Learned estimates of DFT results for known or invented materials.

We ran ML-r2SCAN with HSE06 band edges on an O interstitial in orthorhombic Mg2TiO4 (magnesium orthotitanate) (Cmc2_1, no. 36) (at the chemical potential limit most favorable to the defect) (remark: further charges may be stable) and found that its formation energy for EF in the middle of the band gap is 2.87 eV.
When rhombohedral K2Mn2VO8As (R3, no. 146) is calculated with ML-r2SCAN+U and HSE06, the static dielectric constant κ is 8.0.
When orthorhombic Zn2Pt2AuCa (Imm2, no. 44) is calculated with ML-DFT (r2SCAN), the bulk modulus is 122 GPa.
We ran ML-r2SCAN with HSE06 band edges on ReSi in contact with GaAs (110) (remark: this method failed a lab check) and found that its electron Schottky barrier is 0.60 eV.
When Bi on S's site in AgCuCdSiS4 (I-4) is calculated with ML-DD-RSH-CAM (remark: further charges may be stable), the acceptor ionization energy (0/−) is 1.93 eV.
We ran ML-DFT (r2SCAN) on ZrOs in contact with H-terminated diamond (001) and found that its interfacial energy is 2.41 J/m^2.
When monoclinic NbCuF8 (P2_1/c, no. 14) is calculated with ML-r2SCAN+rVV10, the conduction-band effective mass is 11.9 m₀.
We ran ML-hybrid DFT (HSE06) on triclinic C11H17Br2InN4OS (P-1, no. 2) and found that its estimated band gap is 3.88 eV.
We ran ML-HSEsol on Cs4CaIn2As4 (Pccm) and found that its static dielectric constant κ is 12.4.
We ran ML-r2SCAN+rVV10 on the (112) facet of tetragonal GaLi3Se2Cl2 (P-4m2, no. 115) and found that its E_vac − E_VBM is 6.13 eV.
When CaAgBr2Cl (I222) is calculated with ML-r2SCAN+rVV10, the E_f is -1.61 eV atom⁻¹.
When amorphous As31Mg18Se51 is calculated with ML-r2SCAN+rVV10 (remark: a learned potential made the glass), the E_form is -0.41 eV atom⁻¹.
When fluorite-type palladium dihydride is calculated with ML-DFT (r2SCAN), the ωp is 7.20 eV.
When As and Ra on each other's sites in triclinic Ra2SbAsO6 (P1, no. 1) (charge: 0) is calculated with ML-DFT (r2SCAN), the formation energy of a close antisite pair is 3.11 eV.
When LaPt2Al2 (P21/c) is calculated with ML-DFT (r2SCAN), the estimated band gap is 0.00 eV.
When Pt (111) on rock salt-structured TaN (001) is calculated with ML-r2SCAN+rVV10 (remark: this method failed a lab check), the interfacial work of separation is 4.21 J/m^2.
We ran ML-hybrid DFT (HSE06) on cubic CrLiK2F6 (Fm-3m, no. 225) and found that its ion-clamped dielectric constant is 2.17.
We ran ML-hybrid DFT (HSE06) on the (011) surface of Ba2S3 (P21/c) (from the bulk band edges) and found that its E_vac − E_VBM is 4.48 eV.
When P63/mmc Ta2AlC(0001) on F-43m AlP(110) is calculated with ML-r2SCAN+rVV10 with HSE06 band edges (remark: this method failed a lab check), the electron Schottky barrier is 0.41 eV.
When the (103) facet of tetragonal CBi2 (P4/mmm, no. 123) is calculated with ML-DFT (r2SCAN), the surface formation energy is 0.23 J/m^2.
We ran ML-r2SCAN with HSE06 band edges on substitutional Si on the Ca site in hexagonal CaO (calcium oxide) (P6_3mc, no. 186) (at the chemical potential limit most favorable to the defect) (remark: further charges may be stable) and found that its formation energy for EF in the middle of the band gap is 0.15 eV.
When the In0.25Al0.3125Ga0.4375As–In0.125Ga0.875P0.625Sb0.375 heterointerface, strained to GaAs0.625Sb0.375 (001) is calculated with ML-HSE06 + spin-orbit coupling (remark: this method failed a lab check), the electron barrier from In0.25Al0.3125Ga0.4375As into In0.125Ga0.875P0.625Sb0.375 is 0.23 eV.
When the (100) surface of Sc3InN (Pm-3m) is calculated with ML-DFT (r2SCAN), the surface formation energy is 1.45 J/m^2.
We ran ML-r2SCAN+rVV10 with HSE06 band edges on Cmcm CsCuO(010) on P-3m1 HfSe2(0001) and found that its hole barrier from CsCuO into HfSe2 is 0.35 eV.
We ran ML-r2SCAN, quasi-harmonic to first order on orthorhombic YbNa2Si34N (Pmmm, no. 47) and found that its mean linear thermal expansion coefficient at 300 K from r2SCAN is 5.7 ×10⁻⁶ K⁻¹.
We ran ML-r2SCAN+rVV10 on monoclinic PbCs2Se2 (P2_1/c, no. 14) and found that its hole eff. mass is 2.69 m₀.
We ran ML-DFT (r2SCAN) on triclinic Cu3Na2RbK6F18 (P-1, no. 2) and found that its conduction-band effective mass is 12.7 m₀.
We ran ML-r2SCAN+rVV10 on the Ni2SbSe2 bilayer (remark: this method failed a lab check) and found that its work of adhesion is 0.492 J/m^2.
We ran ML-r2SCAN+rVV10 on the La (0001) (P6_3/mmc)/W (100) (Pm-3n) interface (remark: this method failed a lab check) and found that its interfacial work of separation is 3.61 J/m^2.
We ran ML-DFT (r2SCAN) on amorphous Zn51Y21La14Hf14 oxynitride with 21% N (remark: a learned potential made the glass) and found that its static dielectric constant ε0 is 18.9.
When cubic AgEuSb (Pm-3n, no. 223) is calculated with ML-r2SCAN+rVV10, the E_f is -0.81 eV atom⁻¹.
We ran ML-r2SCAN with HSE06 band edges on Ni2P on Ge(110) (remark: this method failed a lab check) and found that its electron Schottky barrier is 0.58 eV.